Machine-learning estimates, not calculations

Crystal  Method  Remark  Work of separation [J/m²]
MgB2(0001)/LaPd3(111) interface  surrogate r²SCAN+rVV10  -  3.13
Mo2N(101)/Re(10-10) interface  surrogate r²SCAN+rVV10  -  6.25
Fd-3m LaRh2(100) on Fm-3m LiBr(100)  surrogate r²SCAN+rVV10  this method failed a lab check: work of separation  0.67
ScPt(110)/Li2AgSb(110) interface  surrogate r²SCAN+rVV10  this method failed a lab check: work of separation  1.78
RuB2(110)/rhombohedral InSe(0001) interface  surrogate r²SCAN+rVV10  this method failed a lab check: work of separation  0.5
MoP(0001)/Hf3AlN(001) interface  surrogate r²SCAN+rVV10  -  4.7
Ni(111)/Y2C(0001) interface  surrogate r²SCAN+rVV10  -  3.7
YPt2(111)/Be2C(111) interface  surrogate r²SCAN+rVV10  this method failed a lab check: work of separation  1.97
AuSn4(010)/PmPo(100) interface  surrogate r²SCAN+rVV10  -  1.14
Na3As(0001)/Rb2P3(111) interface  surrogate r²SCAN+rVV10  -  0.29
Pna21 MgGeN2(100) on I4/mcm BaTe2(112)  surrogate r²SCAN+rVV10  -  1.06
P42/mnm MoO2(100) on Fm-3m Na2S(110)  surrogate r²SCAN+rVV10  this method failed a lab check: work of separation  0.57